crystal  theory  barrier height ΦBn [eV]
Al3Sc(111) on SrSnO3(001) (orthorhombic perovskite structure)  ML-r2SCAN+rVV10 with HSE06 band edges  -0.16
titanium nitride (001)/scandium disilicate (110) stack  ML-r2SCAN+rVV10 with HSE06 band edges  1.25
vanadium(110)/lanthanum indate (010) stack  ML-r2SCAN+rVV10 with HSE06 band edges  0.85
Cr(110) on GeO2(0001) (quartz structure)  ML-r2SCAN+rVV10 with HSE06 band edges  0.93
tin(100)/hafnium germanate (001) stack  ML-r2SCAN+rVV10 with HSE06 band edges  1.59
ruthenium aluminide (110)/corundum-structured indium oxide (01−12) stack  ML-r2SCAN+rVV10 with HSE06 band edges  -0.39
tin(100)/corundum-structured indium oxide (0001) stack  ML-r2SCAN+rVV10 with HSE06 band edges  -0.49
niobium(110)/lithium tantalate (10−10) stack  ML-r2SCAN+rVV10 with HSE06 band edges  0.84
copper(001)/scandium phosphate (100) stack  ML-r2SCAN+rVV10 with HSE06 band edges  1.96
W(110) on BiOCl(001) (matlockite structure)  ML-r2SCAN+rVV10 with HSE06 band edges  -0.11
aluminum(111)/lithium tantalate (10−10) stack  ML-r2SCAN+rVV10 with HSE06 band edges  0.71
cerium(001)/barium oxide (001) stack  ML-r2SCAN+rVV10 with HSE06 band edges  -0.05
vanadium(110)/lithium phosphate (110) stack  ML-r2SCAN+rVV10 with HSE06 band edges  3.49
chromium(110)/lanthanum gallate (010) stack  ML-r2SCAN+rVV10 with HSE06 band edges  2.02
Ir(001) on Sr-ended SrHfO3(010) (orthorhombic perovskite structure)  ML-r2SCAN+rVV10 with HSE06 band edges  2.62
gold(001)/yttrium tantalate (−111) stack  ML-r2SCAN+rVV10 with HSE06 band edges  2.30
titanium nitride (001)/scandium oxide (110) stack  ML-r2SCAN+rVV10 with HSE06 band edges  1.50
rhodium(111)/yttrium orthosilicate (001) stack  ML-r2SCAN+rVV10 with HSE06 band edges  3.71
palladium(111)/tellurium dioxide (101) stack  ML-r2SCAN+rVV10 with HSE06 band edges  1.95
CuAu(101)/yttrium orthoaluminate (001) stack  ML-r2SCAN+rVV10 with HSE06 band edges  3.84
gold(001)/beryllium oxide (11−20) stack  ML-r2SCAN+rVV10 with HSE06 band edges  5.59
vanadium(110)/lead tungstate (001) stack  ML-r2SCAN+rVV10 with HSE06 band edges  1.18
Zn(0001) on GeO2(0001) (quartz structure)  ML-r2SCAN+rVV10 with HSE06 band edges  0.34
rhodium(111)/Sn-terminated calcium stannate (010) stack  ML-r2SCAN+rVV10 with HSE06 band edges  1.71
antimony(0001)/scandium disilicate (111) stack  ML-r2SCAN+rVV10 with HSE06 band edges  2.65
nickel(001)/tantalum(V) nitride (110) stack  ML-r2SCAN+rVV10 with HSE06 band edges  0.52
CuAu(101)/calcium oxide (001) stack  ML-r2SCAN+rVV10 with HSE06 band edges  3.16
thallium(0001)/calcium tungstate (001) stack  ML-r2SCAN+rVV10 with HSE06 band edges  0.81
ruthenium(0001)/lanthanum indate (010) stack  ML-r2SCAN+rVV10 with HSE06 band edges  1.85
strontium(111)/aluminum phosphate (10−12) stack  ML-r2SCAN+rVV10 with HSE06 band edges  1.72
cadmium(0001)/scandium phosphate (100) stack  ML-r2SCAN+rVV10 with HSE06 band edges  1.57
Ca(001) on BeO(10−10) (wurtzite structure)  ML-r2SCAN+rVV10 with HSE06 band edges  3.71